Surrogate-model predictions for known or invented materials (not simulated directly)

[ML-HSE06 with spin–orbit coupling] InAs/Al0.3125Ga0.6875As0.0625Sb0.9375 on InP(001) (remark: this method failed a lab check): electron barrier from the first layer into the second = 1.12 eV
[ML-r²SCAN+U+rVV10] U3TlIBr5Cl4 (#2): mean electron effective mass = 6.7 electron masses
[ML-r2SCAN] SrCa3Ag (#12): formation energy = -0.09 eV per atom
[ML-PBEsol] Nb6Mo2WSe12S6 (C2/m): formation energy = -0.90 eV per atom
[ML-r2SCAN] I in Ag at 800 K: free energy of segregation to grain boundaries = -0.60 eV
[ML-r²SCAN, quasi-harmonic to first order] Ni2WO4 (#227): mean linear thermal expansion at 300 K by r2SCAN = 5.9 10⁻⁶/K
[ML-r²SCAN+rVV10] BiAgP2Se6 bilayer (remark: this method failed a lab check): work of separation = 0.261 J/m²
[ML-HSE06] CaMgGe (#62), (101) surface plane, from the bulk band edges: ionization potential = 2.84 eV
[ML-r2SCAN] Ba3In(GdO3)3 (R-3), neutral In vacancy, In-rich: formation energy = 7.41 eV
[ML-r2SCAN] CuTiTeO6 (#15): bulk modulus = 107 GPa
[ML-r2SCAN] V5Cr2Ir5W2 (#5): formation energy = -0.36 eV per atom
[ML-r2SCAN] crystalline Ti3HfN4/amorphous silica (remark: a learned potential made the glass): unrelaxed work of separation = 0.95 J/m²